Q: What does ML-r2SCAN+rVV10 give for Rb<sub>4</sub>BaSnBr<sub>8</sub> [Ama2] (temp. 300 K)?
A: The lattice thermal conductivity κ<sub>l</sub> in the absence of isotopic disorder is 0.32 W/m·K.

Task: estimate the ML-DFT-r2SCAN result for Fe<sub>2</sub>ZrO<sub>5</sub> [C2/c] (temp. 300 K).
Answer: lattice thermal conductivity κ<sub>l</sub> in the absence of isotopic disorder 5 W/m·K